Crystal; Functional; Remark; Work of separation W_sep [J/m2]
Fm-3m Pd(100) on Pm-3m ZrRu(111); ML-r²SCAN+rVV10; this method failed a lab check; 4.7